Estimates only: a machine-learned model predicted what each named method would give, and no value below is a calculation or measurement. Some random noise has been added.

For a defect pair in silicon with Ta substituting for Si next to one Be atom in place of a host Si atom (remark: all defects neutral), ML-HSE06 gives the defect-defect binding energy as about 1.6 eV.
Note on an extra Ru atom between lattice sites and one Bi atom in place of a host Si atom in adjacent positions in the silicon lattice: complex binding energy (sum of the two neutral formation energies minus that of the neutral pair) with ML-HSE06 is 0.10 eV.
For a dopant-vacancy complex of composition Te2P2V in Ge (remark: all defects neutral), the overall binding energy at the ML-HSE06 level of theory is 7.5 eV.
For Si containing the Co interstitial attached to a vacant site bordered by three Mg in substitutional positions (remark: all defects neutral), the stepwise interstitial binding energy expected from ML-HSE06 is 2.7 eV.
The ML-HSE06 functional places the trapping energy (energy released when the neutral cluster binds one more neutral interstitial) for the Te4V cluster in silicon after capturing an extra Mo atom between lattice sites at 0.3 eV.
Our ML-HSE06 estimate of the neutral complex binding energy for Co on the Ge sublattice as a nearest neighbour of the Mn interstitial in SiGe, ordered as zinc blende (the real alloy is random) is 2.05 eV.
With ML-HSE06, the stepwise interstitial binding energy for the F_i defect trapped by the vacancy-dopant cluster Ga4V in germanium (remark: all defects neutral) is 2.7 eV.
